| Formula | Symmetry | System | Theory | Remark | Result |
|---|---|---|---|---|---|
| NaMgBi | P4/nmm | (001) surface | ML-r²SCAN | - | E_vac − E_VBM 3.2 eV |
| Na2CoO3 | C2/m | (001)-oriented surface | ML-r²SCAN | - | E_vac − E_VBM 1.9 eV |
| Ta14NbAl | Cmmm | - | ML-r²SCAN | - | intraband plasma frequency 4.8 eV |
| Bi6WO12 | R-3 | - | ML-r²SCAN | - | predicted bandgap energy 2.7 eV |
| a-(ZrO2)0.455(HfO2)0.275(SiO2)0.212(Al2O3)0.058 | - | - | ML-r²SCAN+rVV10 | a learned potential made the glass | mass density 5.7 g cm⁻³ |
| amorphous Dy0.9Ti0.1O1.55 on monolayer MoTe2 | - | - | ML-r²SCAN with hybrid band edges | a learned potential made the glass; this method failed a lab check; 4f levels left out | conduction-band offset ΔEc (Dy0.9Ti0.1O1.55 minus MoTe2) 2.7 eV |
| MgRhAs | P4/nmm | (001)-oriented surface | an ML model of the study of adsorption in HSE06 (starting from r²SCAN's structures) | - | CO adsorption energy (HSE06) -0.5 eV |
| ScIrNiSi2 | I-4m2 | - | ML-r²SCAN | - | intraband plasma frequency 4.2 eV |
| BAlSb2 | P-4m2 | Al migration by the vacancy mechanism, charge: 3, path: the easiest | ML-HSE06 on a learned potential's paths | - | migration energy ΔEm 1.9 eV |
| Ac8Sc3Al4HfO24 | P4/m | (120)-oriented surface | ML-r²SCAN | - | surface energy γ 1.3 J/m2 |
| VS2/1L-MoTe2 | - | - | ML-r²SCAN+rVV10 with HSE06 band edges | this method failed a lab check | n-SBH 1.3 eV |
| TaNi3 on Ga2AsSb(110) | - | - | ML-r²SCAN | - | interface energy E_int 0.9 J/m2 |